Surrogate-model predictions

When W$_{5}$Si$_{3}$(110) on top of Cu$_{3}$NbSe$_{4}$(110) is calculated with ML-estimated r²SCAN+rVV10 (remark: this method failed a lab check: work of separation), the work of separation W$_{sep}$ is 1.9 J/m^2.
When ZrSi$_{2}$(021) on top of Li(110) is calculated with ML-estimated r²SCAN+rVV10, the work of separation W$_{sep}$ is 1.95 J/m^2.
When an Al$_{3}$Sc(111)/BaO-terminated BaSnO$_{3}$(001) stack is calculated with ML-estimated r²SCAN+rVV10 (remark: this method failed a lab check: a work of adhesion's change between two substrates), the work of separation W$_{sep}$ is 0.92 J/m^2.
When Ga(010) on Ga-ended Ti2GaC(0001) (211 MAX structure) is calculated with ML-estimated r²SCAN+rVV10 (remark: this method has passed no lab check, and failed one on pairs that react), the work of separation W$_{sep}$ is 2.13 J/m^2.
We ran ML-estimated r²SCAN+rVV10 on Zr(0001) on top of ScRh$_{3}$(111) and found that its work of separation W$_{sep}$ is 4.77 J/m^2.
When hexagonal C(0001) on top of SiO$_{2}$(110) (I-42d) is calculated with ML-estimated r²SCAN+rVV10 (remark: this method failed a lab check: work of separation), the work of separation W$_{sep}$ is 0.25 J/m^2.
We ran ML-estimated r²SCAN+rVV10 on a Ti(0001)/Ti-terminated Ti$_{2}$SC(0001) stack (remark: this method has passed no lab check, and failed one on pairs that react) and found that its work of separation W$_{sep}$ is 4.22 J/m^2.
We ran ML-estimated r²SCAN+rVV10 on SrTl(100) on top of monoclinic HfZrO$_{4}$(001) [ferroelectric hafnia (100)] (remark: this method failed a lab check: work of separation) and found that its work of separation W$_{sep}$ is 1.42 J/m^2.
When IrO$_{2}$(110) on top of Na(110) is calculated with ML-estimated r²SCAN+rVV10, the work of separation W$_{sep}$ is 2.43 J/m^2.
We ran ML-estimated r²SCAN+rVV10 on AlInAs$_{2}$(001) [zincblende (100)] on top of SnF$_{4}$(001) and found that its work of separation W$_{sep}$ is 0.59 J/m^2.
When V$_{6}$Si$_{5}$(110) on top of TaO$_{2}$(100) is calculated with ML-estimated r²SCAN+rVV10, the work of separation W$_{sep}$ is 2.12 J/m^2.
When Pnma Ru2Si(001) on P-4m2 Ga2AsP(001) [zincblende (100)] is calculated with ML-estimated r²SCAN+rVV10 (remark: this method failed a lab check: work of separation), the work of separation W$_{sep}$ is 2.25 J/m^2.